Surrogate-model predictions

{"compound": "tetragonal MoSi2(101)/stannite Ag2ZnSnS4(103) junction", "method": "ML-estimated r2SCAN+rVV10", "remark": "this method failed a lab check: work of separation", "work of separation [J/m2]": 1.95}
{"compound": "cubic TaN(100)/A15 Cr3Si(110) junction", "method": "ML-estimated r2SCAN+rVV10", "work of separation [J/m2]": 4.37}
{"compound": "cubic BAs(111)B/rhombohedral ZrCl2(0001) junction", "method": "ML-estimated r2SCAN+rVV10", "work of separation [J/m2]": 0.34}
{"compound": "fcc Pt(111)/trigonal SrMg2Sb2(0001) junction", "method": "ML-estimated r2SCAN+rVV10", "remark": "this method failed a lab check: work of separation", "work of separation [J/m2]": 2.14}
{"compound": "orthorhombic ScGe2(010)/orthorhombic LaFeO3(100) junction", "method": "ML-estimated r2SCAN+rVV10", "remark": "this method failed a lab check: work of separation", "work of separation [J/m2]": 1.88}
{"compound": "fluorite-type PrH2(110)/orthorhombic AlGaN2(010) [wurtzite (10-10)] junction", "method": "ML-estimated r2SCAN+rVV10", "remark": "this method failed a lab check: work of separation", "work of separation [J/m2]": 1.66}
{"compound": "hexagonal LaCu2(10-11)/rhombohedral IrF3(10-14) junction", "method": "ML-estimated r2SCAN+rVV10", "remark": "this method failed a lab check: work of separation", "work of separation [J/m2]": 3.8}
{"compound": "cubic ThN(100)/trigonal Ag2BaS2(0001) junction", "method": "ML-estimated r2SCAN+rVV10", "remark": "this method failed a lab check: work of separation", "work of separation [J/m2]": 1.58}
{"compound": "L12 ThRh3(110)/monoclinic Li3TaO4(001) junction", "method": "ML-estimated r2SCAN+rVV10", "remark": "this method failed a lab check: work of separation", "work of separation [J/m2]": 1.69}
{"compound": "hexagonal TaB2(10-11)/cubic InAs(110) junction", "method": "ML-estimated r2SCAN+rVV10", "remark": "this method failed a lab check: work of separation", "work of separation [J/m2]": 1.26}
{"compound": "hcp Os(10-11)/cubic ZrIr3(110) junction", "method": "ML-estimated r2SCAN+rVV10", "work of separation [J/m2]": 5.64}
{"compound": "P213 RhSi(110) on Fm-3m K2S(111)", "method": "ML-estimated r2SCAN+rVV10", "remark": "this method failed a lab check: work of separation", "work of separation [J/m2]": 0.58}
{"compound": "hexagonal Ti2InN(0001)/hexagonal WN(0001) junction", "method": "ML-estimated r2SCAN+rVV10", "work of separation [J/m2]": 6.46}
{"compound": "P6/mmm HfB2(10-11) on F-43m BP(110)", "method": "ML-estimated r2SCAN+rVV10", "remark": "this method failed a lab check: work of separation", "work of separation [J/m2]": 2.72}
{"compound": "Pm-3m Pd3Sn(110) on I4/mmm Gd2BiO2(001)", "method": "ML-estimated r2SCAN+rVV10", "work of separation [J/m2]": 3.17}
{"compound": "tetragonal TaAs(103)/rhombohedral Ga2O3(01-12) junction", "method": "ML-estimated r2SCAN+rVV10", "remark": "this method failed a lab check: work of separation", "work of separation [J/m2]": 1.02}